Estimates, from a fitted model

# ML-estimated bandgap [eV]; ML-estimated dielectric constant; ML-estimated hardness [gigapascals]; ML-estimated bulk modulus B [GPa]; ML-estimated thermal conductivity [W/(cm K)]
Ho4Sn(SeO)4, 1.24, 19.1, 4.45, 90, 0.0161
Cl₂K₂O₁₂S₃, 5.57, 6.5, 1.04, 17, 0.0143
NdMn₀.₁₆V₁.₈₄BiO₈, 2.26, 21.7, 4.66, 100, 0.0178
AsAuSe₄ (#2), 1.24, 12.8, 0.99, 18, 0.0150
CdTe0.1Se0.9, 1.61, 10.1, 0.87, 52, 0.0319
LiAgTiS₃, 1.15, 39.5, 1.66, 53, 0.0069
CsBa3FeF10, 4.15, 9.5, 2.09, 45, 0.0143
Ba3BiF3O3, 3.50, 17.9, 3.07, 58, 0.0122
TiSe₁.₈O₀.₂, 0.05, 55, 1.84, 40, 0.0229
B₄P₄Ru, 1.91, 13.5, 20.2, 170, 0.275
In₅SiSb₃S (#1), 0.53, 19.0, 2.73, 49, 0.0186
Y₃Sm₅Se₁₂, 1.52, 20.1, 2.61, 69, 0.0112
Co₂MoSeO₇, 2.75, 9.5, 3.96, 58, 0.0173
Rb₂Ce₂Te₂NCl₉, 2.59, 8.3, 1.07, 17, 0.0056
RbAu₄S₃, 1.94, 9.7, 0.91, 21, 0.0088
MnRh₂PbS₅, 0.69, 25.0, 2.90, 74, 0.0166
Cu₀.₈₇Al₁.₁₃Se₁.₉, 2.65, 8.6, 2.92, 72, 0.0283
LiLaC₄O₈ (#62), 4.40, 7.0, 3.20, 50, 0.0216
ErIn₃O₆, 3.30, 11.5, 9.1, 170, 0.079
YB(SbO₄)₂, 3.63, 10.8, 7.8, 130, 0.0472
CsZr0.2W1.8O6, 3.40, 24.9, 4.85, 71, 0.0159
CuIn₀.₂₇Ga₀.₇₃S₁.₉Se₀.₁, 2.03, 9.6, 3.59, 80, 0.0281
Na₀.₉Rb₀.₁BeAs, 1.58, 11.2, 4.39, 43, 0.092
InCuHg₂S₄, 0.82, 16.5, 1.34, 61, 0.0147